Machine-learning estimates, not calculations

ML-predicted HSE06 run on InGaZnO4 (space group P2/m), Lu-on-Ga substitution directly beside Sc substituting for Ga, an ordered alloy (remark: shallow levels aren't counted) finished: thermodynamic charge transition level (+1/0) from the valence band = 0.12 eV
ML-HSE06 run on wurtzite AlN, Li_Al-Cl_i pair (remark: shallow levels aren't counted) finished: thermodynamic charge transition level (-2/-3) from the valence band = 4.61 eV
ML-predicted HSE06 run on monoclinic ZrO2 (space group P21/c), complex of substitutional titanium on the zirconium sublattice and interstitial nickel (remark: shallow levels aren't counted) finished: transition level above valence band (0/-1) = 3.73 eV
ML-estimated HSE06 run on diamond, Li_i interstitial beside N substituting for C (remark: shallow levels aren't counted) finished: energy of the +2/+1 transition above the valence band top = 1.07 eV